crystal	space group	system	method	remark	result
amorphous As18Ge20P62	-	-	ML-r2SCAN+rVV10	a learned potential made the glass	elastic modulus 40.6 GPa
amorphous Ge11Te70Se19	-	-	ML-r2SCAN+rVV10	a learned potential made the glass	elastic modulus 18.1 GPa
quartz-type SiO2(0001)–Bi(0001) interface	-	-	ML-r2SCAN+rVV10 with HSE06 band edges	-	n-type SBH 2.09 eV
GaTaO2	Cmmm	-	ML-DFT-r2SCAN	-	ΔE_f -2.07 eV atom⁻¹
In0.125Al0.375Ga0.5N–AlGaN (Al fraction 0.5625) heterointerface, (0001) orientation, at the in-plane lattice constant of Al0.6875Ga0.3125N	-	-	ML-HSE06 with spin–orbit coupling	this method failed a lab check	conduction band lineup (Al0.5625Ga0.4375N measured from In0.125Al0.375Ga0.5N) 0.69 eV
a-Si33B5N33H29 (at.%, density 2.419 g/cm³)	-	-	ML-r2SCAN+rVV10	a learned potential made the glass	formation energy -0.60 eV atom⁻¹
NiRh2Zn3	P4/mmm	-	ML-DFT-r2SCAN	-	rigidity modulus 77 GPa
NbZr3Bi2As2	P3m1	-	ML-DFT-r2SCAN	-	ΔE_f -0.84 eV atom⁻¹
KCl(110)–NiAl(110) interface	-	-	ML-r2SCAN+rVV10 with HSE06 band edges	-	n-type SBH 3.09 eV
amorphous 33ZnO·32SnO2·28HfO2·7GeO2	-	-	ML-DFT-r2SCAN	a learned potential made the glass	static relative permittivity 15.4
CuGaO2	I-42d	Ga_i center	ML-DFT-HSE06	further charges may be stable	(+1/0) level relative to the valence band maximum 1.18 eV
Rb2Hg3Sn2S8	P21/c	-	ML-r2SCAN+rVV10	-	ΔE_f -0.65 eV atom⁻¹
Mo14H14TeIn2O8	P-1	-	ML-r2SCAN+rVV10	-	rigidity modulus 27.4 GPa
C11H10ClN3O	P-1	-	ML-DFT-r2SCAN	-	CBM effective mass 6.5 m0
PtCd2	P-3m1	(01-12) surface	ML-r2SCAN+rVV10	-	WF 4.30 eV
Nd6FeRh2N9	Fddd	V_N^× center, nitrogen-rich environment	ML-DFT-r2SCAN	-	defect formation energy 0.32 eV
monolayer Bi2Se3 on CoSi2(110)	-	-	ML-r2SCAN+rVV10	-	unrelaxed work of separation W_sep 1.50 J m⁻²
a-Si0.91Ba0.09O0.801N0.739	-	-	ML-r2SCAN with HSE06's shift	a learned potential made the glass; this method failed a lab check	predicted E_g (Tauc) 4.99 eV
C12H12Cl2N2O4S	P-1	-	ML-r2SCAN+rVV10	-	effective mass (holes) 10.3 m0
Ni4Si2GaGe	P4/mmm	-	ML-DFT-r2SCAN	-	ΔE_f -0.32 eV atom⁻¹
SrHfO3	Cmcm	neutral Sr vacancy, Sr-rich	ML-DFT-r2SCAN	-	defect formation energy 9.40 eV
P4/mmm TiAlN2(001) [rock salt (100)] on P63/mmc Ti(0001)	-	-	ML-r2SCAN+rVV10	this method failed a lab check	work per unit area to separate the interface into two free surfaces 3.51 J m⁻²
I-42d CdSnAs2(110) on F-43m ZnTe(110)	-	-	ML-r2SCAN+rVV10	this method failed a lab check	work per unit area to separate the interface into two free surfaces 1.05 J m⁻²
monolayer HfSe2 on Tl(10-10)	-	-	ML-r2SCAN+rVV10	-	unrelaxed work of separation W_sep 0.48 J m⁻²
Li2InGaTe3Se	P1	temperature: 300	ML-DFT-r2SCAN	-	isotopically pure average lattice thermal conductivity at 300 K (r2SCAN, BTE) 4.2 W/(m·K)
Y2SnTe4	R-3m	evaluated at temperature T = 300 K	ML-r2SCAN+rVV10	-	lattice thermal conductivity κ_pure of isotopically pure material 2.03 W/(m·K)
amorphous 78TiO2·22BaO	-	-	ML-r2SCAN+rVV10	a learned potential made the glass	formation energy -3.38 eV atom⁻¹
P-3m1 Ge2Sb2Te5(0001) on F-43m GaAs(100)	-	-	ML-r2SCAN+rVV10	this method failed a lab check	work per unit area to separate the interface into two free surfaces 0.40 J m⁻²
Rb6OBr3	Aem2	-	ML-r2SCAN+rVV10	-	predicted bandgap 0.00 eV
Ca6Pd3RhO12	Amm2	-	ML-DFT-r2SCAN	without LO-TO splitting	ω_max(Γ) 637 cm⁻¹
HfW/a-HfO2 interface, interfacial oxygen 7 nm⁻²	-	-	ML-DFT-r2SCAN	a learned potential made the glass; this method failed a lab check	WF_eff 3.69 eV
Fm-3m Co2MnSi(110) on I4/m CsAgO(100)	-	-	ML-r2SCAN+rVV10 with HSE06 band edges	this method failed a lab check	n-type SBH 1.31 eV